Estimated by a model fitted to DFT

Crystal, Space group, Case, Functional, Fermi-level-dependent binding energy at mid-gap [eV]
wurtzite GaN, P63mc, Ga_i interstitial beside Fe on the Ga site, ML-HSE06, 2.03